Output of a DFT surrogate for real and hypothetical materials

At the ML model of a learned potential level, melt-quenched amorphous Se0.71S0.16Si0.13 shows a ρ of 3.36 g/cm^3. According to an ML model of a learned potential, amorphous As88Al12 oxide has a ρ of 3.41 g/cm^3. At the ML model of a learned potential level, amorphous Si57Al29Y14 oxide shows a ρ of 2.77 g/cm^3. At the ML model of a learned potential level, amorphous Si66La26Zr8 oxynitride with 17% N shows a ρ of 3.85 g/cm^3. According to an ML model of a learned potential, amorphous Si64Ta28Mg8 oxide has a ρ of 3.68 g/cm^3. According to an ML model of a learned potential, melt-quenched amorphous Te0.37Ge0.23As0.19Si0.14S0.07 has a ρ of 4.58 g/cm^3. According to an ML model of a learned potential, melt-quenched amorphous S0.41As0.39Si0.2 has a ρ of 2.69 g/cm^3. According to an ML model of a learned potential, melt-quenched amorphous aluminum silicon lanthanum oxynitride (Al0.63Si0.28La0.09O1.093N0.364) has a ρ of 3.31 g/cm^3. According to an ML model of a learned potential, melt-quenched amorphous Sr0.43Al0.31Si0.26O1.42 has a ρ of 3.50 g/cm^3. At the ML model of a learned potential level, melt-quenched amorphous Se0.54Sb0.29Si0.17 shows a ρ of 4.29 g/cm^3. At the ML model of a learned potential level, amorphous Ge86Ta14 oxynitride with 20% N shows a ρ of 4.24 g/cm^3. At the ML model of a learned potential level, melt-quenched amorphous silicon aluminum scandium magnesium oxynitride (Si0.54Al0.26Sc0.12Mg0.08O1.413N0.211) shows a ρ of 2.70 g/cm^3.